Within ML-r2SCAN, the (10-1) surface of NaNi3AlO8 (space group P21) is found to have an IP of 5.64 eV.
The (012) surface of Rb2HfTe3 (space group P21/m) was studied in ML-r2SCAN, where its IP equals 3.97 eV.
The (001) surface of TiGe2O6 (space group P-1) was studied in ML-r2SCAN, where its IP equals 8.54 eV.
The (010) surface of SbPO4 (space group Pmc21) was studied in ML-r2SCAN, where its IP equals 8.17 eV.
Within ML-r²SCAN+rVV10, the (100) surface of SbZnAlSe4 (space group P4/nnc) is found to have an IP of 6.03 eV.
Within ML-r2SCAN, the (10-1) surface of Ga8Si3GeO20 (space group C2/c) is found to have an IP of 7.78 eV.
The (110) surface of Sr3V2O8 (space group Cmce) was studied in ML-r²SCAN+U+rVV10, where its IP equals 6.03 eV.
Within ML-r²SCAN+rVV10, the (0001) surface of Sc2S3 (space group R-3c) is found to have an IP of 7.45 eV.
The (010) surface of C12H11ClO (space group Cc) was studied in ML-r²SCAN+rVV10, where its IP equals 5.34 eV.
Within ML-r²SCAN+U, the (100) surface of BaAs2O2 (space group I41/amd) is found to have an IP of 4.42 eV.
The (211) surface of ScAlTiO5 (space group Amm2) was studied in ML-r2SCAN, where its IP equals 6.74 eV.
The (10-1) surface of LiIn2NbN4 (space group P21) was studied in ML-r2SCAN, where its IP equals 4.92 eV.